Rough figures, taken from calculations and perturbed at random

We ran approximate hybrid DFT (HSE06) on La on Hf's site next to Si on Hf's site in HfO2 (Pca21) and found that its pair binding energy ((La_Hf-Si_Hf)^0 from La_Hf^-1 + Si_Hf^+1, energy released on pairing) is 0.83 eV.